Properties predicted by machine learning for materials that may not exist.

Hf1 Re1 Sn6 in C2/m, No. 12 was studied in ML-r²SCAN, where its predicted band gap equals 0.00 eV. A (110) slab of Hf3 Mo1 N6 in Cmc2₁, No. 36 was studied in ML-r²SCAN, where its ionization potential equals 5.56 eV. Bi2 Cs2 Sr1 in R-3m, No. 166 was studied in ML-r2SCAN+rVV10, where its shear modulus equals 6.5 GPa. Ag1 Ba1 In1 Te3 in P2₁/m, No. 11 was studied in ML-r2SCAN and r2SCAN+rVV10, where its electronic permittivity equals 9.0. Within ML-r²SCAN, Ag2 Ba1 In2 Mg5 Pt1 in Imm2, No. 44 is found to have a formation energy of -0.37 eV per atom. Within ML-HSE06 + SOC, GaAs0.625Sb0.375/In0.125Al0.1875Ga0.6875As on InP(001) (remark: this method failed a lab check) is found to have a hole barrier from the first layer into the second of 0.33 eV. Within ML-HSE06 with spin-orbit coupling, Sb1 Y1 in F-43m, No. 216 is found to have a predicted band gap of 1.87 eV. CsAlHgS3 in Ibam was studied in ML-r2SCAN+rVV10, where its formation energy equals -1.09 eV per atom. Within ML-r²SCAN, an isolated Co solute atom in Pt is found to have a heat of solution from its element of -0.65 eV. Within ML-HSE06 on a learned potential's paths, vacancy-mediated O self-diffusion in Ge1 O6 Ta2 in C2/c, No. 15 (ion charge: -2, path: the easiest) is found to have a migration barrier of 1.09 eV. C migration by the vacancy mechanism in V3H10C3N6O4 in I-4 (charge: 2, path: the easiest) was studied in ML-HSE06 on a learned potential's paths, where its migration barrier equals 1.60 eV. Within ML-r2SCAN+rVV10, a trigonal MgBr₂(0001)/t-HfO₂(100) stack (remark: this method failed a lab check) is found to have a work of separation of 0.33 J/m². crystalline Cu on amorphous ZrO2 was studied in ML-r²SCAN (remark: a learned potential made the glass; this method failed a lab check), where its effective work function equals 4.18 eV. MnNbHgRu2Au3 in P21 was studied in ML-revTPSS, where its predicted band gap equals 0.00 eV. Within ML-HSE06, a P-on-S substitution (P_S) in Bi2 S1 Te2 in R-3m, No. 166 (remark: further charges may be stable) is found to have a transition level above valence band (+1/0) of 0.07 eV. LaGaP2C3O14 in P-3 was studied in ML-r2SCAN and HSE06, where its electronic permittivity equals 2.75.